Neural-network predictions for materials that may not exist.

Task: estimate the ML-r²SCAN, quasi-harmonic to first order result for ScCo$_{6}$Ge$_{6}$ (P6/mmm).
Answer: r²SCAN orientation-averaged coefficient of linear thermal expansion at room temperature 11 10⁻⁶/K

Q: What does ML-r²SCAN+rVV10, quasi-harmonic to first order give for InGa$_{2}$BiSb$_{2}$ (I$\bar{4}$m2)?
A: The r²SCAN orientation-averaged coefficient of linear thermal expansion at room temperature is 6 10⁻⁶/K.

Task: estimate the ML-r²SCAN result for Ga$_{3}$BN$_{4}$ (Pm).
Answer: average linear thermal expansion coefficient at room temperature 4 10⁻⁶/K

Q: What does ML-r²SCAN give for Lu$_{5}$Ge$_{3}$ (Pnma)?
A: The average linear thermal expansion coefficient at room temperature is 11 10⁻⁶/K.